Estimated by a model fitted to DFT

formula & functional & remark & work of separation [J/m²] \\
\hline
Co2MnSi(111)/ZrRu(100) junction & ML-estimated r2SCAN+rVV10 & - & 4.7 \\
NiGe(001)/BaTe2(112) junction & ML-estimated r2SCAN+rVV10 & this method failed a lab check: work of separation & 1.04 \\
Pbam Ru5Si3(110) on Fm-3m Pt(100) & ML-estimated r2SCAN+rVV10 & - & 4.88 \\
δ-NbN(100)/Nb(100) junction & ML-estimated r2SCAN+rVV10 & - & 2.77 \\
Pd3Sn(100)/Cu3Al(021) junction & ML-estimated r2SCAN+rVV10 & - & 3.36 \\
InS(010)/Ag2GeS3(100) junction & ML-estimated r2SCAN+rVV10 & - & 0.27 \\
As(0001)/Fe2B(211) junction & ML-estimated r2SCAN+rVV10 & - & 1.25 \\
I-4 Zr3Te(110) on Pm-3m CsPbCl3(110) & ML-estimated r2SCAN+rVV10 & this method failed a lab check: work of separation & 1.73 \\
TiB(210)/TaNi3(010) junction & ML-estimated r2SCAN+rVV10 & - & 5.38 \\
La4Ti3O12(01-12)/Be2C(111) junction & ML-estimated r2SCAN+rVV10 & - & 1.31 \\
TiSi2(001) (Cmcm)/Mo3Ge(100) junction & ML-estimated r2SCAN+rVV10 & - & 3.59 \\
Zn(0001)/fluorite-structured SrF2(111) interface & ML-estimated r2SCAN+rVV10 & this method failed a lab check: a work of adhesion's change between two substrates & 0.32 \\